Pd2Si (10-10) (P-62m)/NaO (10-10) (P-62m) stack; ML-r2SCAN+rVV10 (remark: this method failed a lab check); work of separation 2.1 J/m^2
YSi2 (001) (I4_1/amd)/Ta2O5 (100) (C2/c) stack; ML-r2SCAN+rVV10 (remark: this method failed a lab check); work of separation 0.9 J/m^2
Pnnm PtGe2(110) on P4/nmm NaMgAs(001); ML-r2SCAN+rVV10 (remark: this method failed a lab check); work of separation 0.7 J/m^2
La (0001) (P6_3/mmc)/Ni5Ge3 (110) (C2) stack; ML-r2SCAN+rVV10 (remark: this method failed a lab check); work of separation 3.2 J/m^2
Ta5Si3 (101) (I4/mcm)/HfB2 (10-11) (P6/mmm) stack; ML-r2SCAN+rVV10 (remark: this method failed a lab check); work of separation 4.0 J/m^2
In6WO12 (0001) (R-3)/RhF3 (0001) (R-3c) stack; ML-r2SCAN+rVV10 (remark: this method failed a lab check); work of separation 1.8 J/m^2
Ca (100) (Fm-3m)/SrNb4O6 (001) (P4/mmm) stack; ML-r2SCAN+rVV10 (remark: this method failed a lab check); work of separation 1.8 J/m^2
LiI (111) (Fm-3m)/AlInN2 (100) (Pmc2_1) [wurtzite (11-20)] stack; ML-r2SCAN+rVV10 (remark: this method failed a lab check); work of separation 0.8 J/m^2
P63/mmc Ti(10-10) on P-1 HfZrO4(001) [baddeleyite (001)]; ML-r2SCAN+rVV10 (remark: this method failed a lab check); work of separation 3.1 J/m^2
SrCaSi (100) (Pnma)/AlNbO4 (001) (C2/m) stack, lattice match 2; ML-r2SCAN+rVV10 (remark: this method failed a lab check); work of separation 0.7 J/m^2
R-3m CdCl2(0001) on P-4m2 Ga2AsP(001) [zincblende (100)]; ML-r2SCAN+rVV10 (remark: this method failed a lab check); work of separation 0.2 J/m^2
LaPt2 (110) (Fd-3m)/Ge (100) (Fd-3m) stack; ML-r2SCAN+rVV10 (remark: this method failed a lab check); work of separation 2.5 J/m^2
MoTe2 (001) (P2_1/m)/ZrSe3 (001) (P2_1/m) stack; ML-r2SCAN+rVV10 (remark: this method failed a lab check); work of separation 0.3 J/m^2
P-1 HfZrO4(001) [baddeleyite (001)] on R-3 MgPdF6(11-20); ML-r2SCAN+rVV10 (remark: this method failed a lab check); work of separation 1.3 J/m^2
Fm-3m PbSe(110) on Pbcn W2C(111), fit 4; ML-r2SCAN+rVV10 (remark: this method failed a lab check); work of separation 2.3 J/m^2
InSe (0001) (P6_3/mmc)/AgGaS2 (103) (I-42d) stack; ML-r2SCAN+rVV10 (remark: this method failed a lab check); work of separation 0.2 J/m^2
PbBr2 (101) (Pnma)/Nb4O5 (100) (P4_2/nmc) stack; ML-r2SCAN+rVV10 (remark: this method failed a lab check); work of separation 1.5 J/m^2
C (0001) (P6_3/mmc)/MoS2 (0001) (P6_3/mmc) stack; ML-r2SCAN+rVV10 (remark: this method failed a lab check); work of separation 0.3 J/m^2
Fm-3m RbCl(100) on Fm-3m Ag(111); ML-r2SCAN+rVV10 (remark: this method failed a lab check); work of separation 0.4 J/m^2
Nb (110) (Im-3m)/La4Ti3O12 (01-12) (R-3) stack, lattice match 2; ML-r2SCAN+rVV10 (remark: this method failed a lab check); work of separation 1.8 J/m^2
Ni3Sn4 (001) (C2/m)/ZnAs (001) (Pbca) stack; ML-r2SCAN+rVV10 (remark: this method failed a lab check); work of separation 1.2 J/m^2
TaSi2 (10-11) (P6_422)/TaRuSb (110) (F-43m) stack; ML-r2SCAN+rVV10 (remark: this method failed a lab check); work of separation 3.2 J/m^2
RbYS2 (0001) (R-3m)/MgGeO3 (110) (C2/c) stack; ML-r2SCAN+rVV10 (remark: this method failed a lab check); work of separation 0.2 J/m^2
Ga2O3 (0001) (R-3c)/TiAl (101) (P4/mmm) stack; ML-r2SCAN+rVV10 (remark: this method failed a lab check); work of separation 2.3 J/m^2
TiSi2 (010) (Fddd)/TiN (100) (Fm-3m) stack; ML-r2SCAN+rVV10 (remark: this method failed a lab check); work of separation 1.6 J/m^2
ScAlN2 (100) (Pmc2_1) [wurtzite (11-20)]/V2B3 (111) (Cmcm) stack; ML-r2SCAN+rVV10 (remark: this method failed a lab check); work of separation 2.6 J/m^2
Fm-3m TaN(100) on Pm-3m LuPd(111); ML-r2SCAN+rVV10 (remark: this method failed a lab check); work of separation 2.4 J/m^2
NiSi2 (110) (Fm-3m)/MgSc2S4 (110) (Fd-3m) stack; ML-r2SCAN+rVV10 (remark: this method failed a lab check); work of separation 0.7 J/m^2
PbS (110) (Fm-3m)/BaAgP (10-10) (P6_3/mmc) stack; ML-r2SCAN+rVV10 (remark: this method failed a lab check); work of separation 0.7 J/m^2
P4/mmm TaRu(101) on I4/mmm Ba2HfS4(001); ML-r2SCAN+rVV10 (remark: this method failed a lab check); work of separation 1.6 J/m^2
BaTiO3 (100) (P4mm)/K2PtS2 (001) (Immm) stack, lattice match 2; ML-r2SCAN+rVV10 (remark: this method failed a lab check); work of separation 0.9 J/m^2
Ba3SiO5 (001) (I4/mcm)/SnNb2O6 (100) (C2/c) stack; ML-r2SCAN+rVV10 (remark: this method failed a lab check); work of separation 1.4 J/m^2